| Compound | Space group | System | Method | Remark | Result |
|---|---|---|---|---|---|
| CoBi3HBr6F6 | No. 160 | - | ML-HSE06 hybrid DFT | - | estimated VBM–CBM gap 1.84 eV |
| GaSiAsSe(0001) | No. 164 | - | ML-r2SCAN meta-GGA | - | E_surf 0.04 J/m2 |
| Ti2AlC/diamond (100) | - | - | ML-r2SCAN with HSE06 band edges | this method failed a lab check | Schottky barrier height for electrons 3.91 eV |
| amorphous As38Si4Se43Te15 | - | - | ML-HSE06 hybrid DFT | a learned potential made the glass | estimated E_gap (excl. tail states) 1.96 eV |
| Pa-3 PtAs2(100) on P-43m Cu3NbS4(100) | - | - | ML-r2SCAN+rVV10 | this method failed a lab check | work of separation per unit area 0.77 J/m2 |
| Bi2MnRuO8 | No. 65 | interchange of one Ru atom and one Mn atom, charge: 0 | ML-r2SCAN+U | - | formation energy of a close antisite pair -0.19 eV |
| ZnTiO3 | No. 99 | - | ML-r2SCAN meta-GGA | - | clamped-ion permittivity ε_∞ computed with the r2SCAN functional 5.01 |
| Ca2TiO4 | No. 14 | - | ML-r2SCAN+rVV10 | - | E_form -3.40 eV/atom |
| Al2O3 covered by Hf3Rh | - | - | ML-r2SCAN meta-GGA | a learned potential made the glass | rigid work of separation 3.57 J/m2 |
| wakefieldite (YVO4) | - | - | ML-r2SCAN meta-GGA | without LO-TO splitting | maximum zone-center phonon frequency (no LO-TO splitting) 912 1/cm |
| RbCuS4 | P212121 | temperature: 300 | ML-r2SCAN+rVV10 | - | isotopically pure average lattice thermal conductivity at room temperature (r2SCAN, BTE) 0.76 W/(m·K) |
| Nb5CuB3 | No. 12 | - | ML-r2SCAN meta-GGA | - | free-carrier plasma frequency 3.13 eV |
| Ba3Al2Ge3(021) | No. 63 | - | an ML model of the study of adsorption in HSE06 (starting from r2SCAN's structures) | - | HSE06 adsorption energy of Cl -2.46 eV |
| AgYP2S6 | No. 163 | interchange of one Ag atom and one Y atom, charge: 0 | ML-r2SCAN+rVV10 | - | formation energy of a close antisite pair 0.75 eV |
| K2LiAlF6 | Fm-3m | (111) surface | ML-r2SCAN meta-GGA | - | ionization potential (IP) 7.05 eV |
| Pm-3n Nb3Te(111) on P-4m2 AlInP2(100) [zincblende (110)] | - | - | ML-r2SCAN+rVV10 | this method failed a lab check | work of separation per unit area 2.83 J/m2 |